Properties predicted by machine learning for known or invented materials (not simulated directly):

Mn(HSO4)2 [P21/c]; ML-r2SCAN+U and HSE06; electronic permittivity: 2.38
Mn2GaPaO6 [R3, rhombohedral]; ML-r2SCAN and HSE06; electronic permittivity: 4.33
Eu2SiS4 [P21/m]; ML-HSE06; electronic permittivity: 4.85
C13H15IO4 [P1]; ML-r2SCAN; electronic permittivity: 2.79
BaSrMgSi2O7 [P-1]; ML-HSE06; electronic permittivity: 2.73
Ca2SnTiSi2O10 [P-1, triclinic]; ML-r2SCAN; electronic permittivity: 3.60
Sr2MgMoS6 [I4/m, tetragonal]; ML-r2SCAN; electronic permittivity by r2SCAN: 11.0
Fr3Li2TlTe3 [P-1, triclinic]; ML-r2SCAN; electronic permittivity by r2SCAN: 4.90
tetragonal Ba2YTaO6; ML-HSE06; electronic permittivity: 4.05
Na2MoF6 [P-31m]; ML-r2SCAN+U and HSE06; electronic permittivity: 2.07
Rb2PdP2 [Cmcm, orthorhombic]; ML-r2SCAN; electronic permittivity: 6.37
LaMg24Sc7N24 [R-3m, rhombohedral]; ML-r2SCAN; electronic permittivity: 6.02
Ba3CdCo2O6 [Pnma, orthorhombic]; ML-HSE06, on the structure from r2SCAN+U+rVV10; electronic permittivity: 4.15
KGdZn6Ni12O32 [Cm, monoclinic]; ML-PBEsol+U; electronic permittivity: 8.8
ordered Hf0.875Zr0.125F4 [P4_2/mcm, tetragonal]; ML-HSE06; electronic permittivity: 2.34
NaAgAl2S4 [I-4, tetragonal]; ML-r2SCAN; electronic permittivity by r2SCAN: 4.46